Estimates, from a fitted model

Table. ML-estimated formation enthalpy [eV/at.].
Sr2O3: -2.53
CsCu: 0.10
rubidium ytterbium fluoride (RbYbF₄): -3.89
TlK₂Te₂: -0.82
calcium vanadium oxide (CaVO₂): -2.79
scandium titanium oxide (Sc₄Ti₃O₁₂): -3.61
NiBO₂: -1.84
GeSbO₄: -1.73